# Surrogate-model predictions for materials that may not exist

ML-r2SCAN run on orthorhombic As2 Ca2 Mg1 (space group Ibam) finished: shear modulus = 26.5 GPa
ML-r2SCAN run on Pm2O3 (space group C2/m) finished: shear modulus = 58 GPa
ML-r2SCAN run on monoclinic O6 Th1 Zr2 (space group C2/m) finished: shear modulus = 61 GPa
ML-r2SCAN run on monoclinic Mn1 Ni1 P6 (space group C2/m) finished: shear modulus = 96 GPa
ML-r2SCAN run on orthorhombic Au8 Ca5 La2 Y5 (space group Pbca) finished: shear modulus = 18.4 GPa
ML-r2SCAN run on orthorhombic C15 Ge6 Rb1 Ta6 (space group C222₁) finished: shear modulus = 76 GPa
ML-r2SCAN run on tetragonal Cd1 In2 S4 (space group I4̄) finished: shear modulus = 16.0 GPa
ML-r2SCAN+rVV10 run on monoclinic Ni5 Ti2 (space group C2/c) finished: shear modulus = 67 GPa
ML-r2SCAN run on hexagonal K1 N12 Si6 Ta2 Ti1 (space group P6̄2m) finished: shear modulus = 56 GPa
ML-r2SCAN run on orthorhombic Hf2 O5 Zn1 (space group Cmcm) finished: shear modulus = 54 GPa
ML-r2SCAN run on hexagonal Al3 Ga1 Ti5 (space group P6₃/mcm) finished: shear modulus = 83 GPa
ML-r2SCAN+U run on monoclinic Al5 Be4 O16 V3 (space group Pm) finished: shear modulus = 135 GPa
ML-r2SCAN+U+rVV10 run on Ca2CrTa2O8 (space group P-1) finished: shear modulus = 42.0 GPa
ML-r2SCAN run on Ta2Sb2WS8 (space group P-3m1) finished: shear modulus = 20.3 GPa
ML-r2SCAN run on orthorhombic Ag2 Gd3 In9 (space group Immm) finished: shear modulus = 29.5 GPa
ML-r2SCAN run on monoclinic Ag3 Cl2 F6 V1 (space group C2/m) finished: shear modulus = 7.3 GPa